Within ML-r²SCANh, La4MoTi3Te12 (R-3) is found to have a ΔH_f of -1.32 eV/atom.